Approximate values from a learned model:

Within ML-r²SCAN, the HgMnS$_2$(20-1) surface [Cm] is found to have a surface energy σ of 0.3 J/m2.